Estimated by a model fitted to DFT

{"compound": "Nb(111)/WB₂(0001) interface", "method": "ML-estimated r²SCAN+rVV10", "work of interfacial separation [J/m^2]": 4.74}
{"compound": "PrMg(110)/WN(0001) interface", "method": "ML-estimated r²SCAN+rVV10", "work of interfacial separation [J/m^2]": 4.3}
{"compound": "Cu₃TaS₄(110)/SrMoO₄(001) interface", "method": "ML-estimated r²SCAN+rVV10", "work of interfacial separation [J/m^2]": 0.54}
{"compound": "Ca(100)/Cr(110) interface", "method": "ML-estimated r²SCAN+rVV10", "work of interfacial separation [J/m^2]": 2.14}
{"compound": "Fm-3m HfN(100) on Fm-3m AgBr(100)", "method": "ML-estimated r²SCAN+rVV10", "remark": "this method failed a lab check: work of separation", "work of interfacial separation [J/m^2]": 1.29}
{"compound": "Fm-3m La(111) on Cmcm HfGe2(010)", "method": "ML-estimated r²SCAN+rVV10", "work of interfacial separation [J/m^2]": 3.07}
{"compound": "In(101)/Cs₂HgO₂(101) interface", "method": "ML-estimated r²SCAN+rVV10", "remark": "this method failed a lab check: work of separation", "work of interfacial separation [J/m^2]": 0.53}
{"compound": "YZn(100)/KZnF₃(100) interface", "method": "ML-estimated r²SCAN+rVV10", "remark": "this method failed a lab check: work of separation", "work of interfacial separation [J/m^2]": 2.5}
{"compound": "BaZrO₃(100)/Ba₂ZnO₃(001) interface", "method": "ML-estimated r²SCAN+rVV10", "work of interfacial separation [J/m^2]": 1.65}
{"compound": "I4/mmm Y2BiO2(001) on P4mm BaTiO3(110)", "method": "ML-estimated r²SCAN+rVV10", "remark": "this method failed a lab check: work of separation", "work of interfacial separation [J/m^2]": 1.78}
{"compound": "P-3m1 SiTe2(0001) on Immm Nb3B4(001)", "method": "ML-estimated r²SCAN+rVV10", "work of interfacial separation [J/m^2]": 3.01}
{"compound": "Hf₃Te₂(001)/4H SiC(101̄0) interface", "method": "ML-estimated r²SCAN+rVV10", "remark": "this method failed a lab check: work of separation", "work of interfacial separation [J/m^2]": 0.48}
{"compound": "YIr₂(111)/AlB₂(0001) interface", "method": "ML-estimated r²SCAN+rVV10", "work of interfacial separation [J/m^2]": 4.41}
{"compound": "Zr₃AlN(010)/TiGe₂(010) interface", "method": "ML-estimated r²SCAN+rVV10", "work of interfacial separation [J/m^2]": 3.33}
{"compound": "P63/mmc Pt2B(10-10) on Fd-3m ZnAl2O4(111)", "method": "ML-estimated r²SCAN+rVV10", "remark": "this method failed a lab check: work of separation", "work of interfacial separation [J/m^2]": 3.16}
{"compound": "Sc₄C₃(110)/In₂Ge₂O₇(110) interface", "method": "ML-estimated r²SCAN+rVV10", "work of interfacial separation [J/m^2]": 3.36}
{"compound": "CuAu(001)/LaNi₂(100) interface", "method": "ML-estimated r²SCAN+rVV10", "work of interfacial separation [J/m^2]": 3.3}
{"compound": "LiGa(110)/Gd₂Sn₂O₇(110) interface", "method": "ML-estimated r²SCAN+rVV10", "remark": "this method failed a lab check: work of separation", "work of interfacial separation [J/m^2]": 1.36}
{"compound": "P6/mmm YB2(10-10) on Cmce Ga(100)", "method": "ML-estimated r²SCAN+rVV10", "work of interfacial separation [J/m^2]": 2.8}
{"compound": "Ho(101̄0)/Cs₂P₃(001) interface", "method": "ML-estimated r²SCAN+rVV10", "remark": "this method failed a lab check: work of separation", "work of interfacial separation [J/m^2]": 0.47}
{"compound": "PdHg(101)/ZrSiSe(001) interface", "method": "ML-estimated r²SCAN+rVV10", "work of interfacial separation [J/m^2]": 0.73}
{"compound": "C2/m CuAl(001) on Fm-3m Mg2Sn(110)", "method": "ML-estimated r²SCAN+rVV10", "remark": "this method failed a lab check: work of separation", "work of interfacial separation [J/m^2]": 1.76}
{"compound": "FePt(100)/Ru₅Si₃(110) interface", "method": "ML-estimated r²SCAN+rVV10", "work of interfacial separation [J/m^2]": 4.32}
{"compound": "Pm-3m SrMg(100) on I-42d AgGaSe2(101)", "method": "ML-estimated r²SCAN+rVV10", "remark": "this method failed a lab check: work of separation", "work of interfacial separation [J/m^2]": 1.77}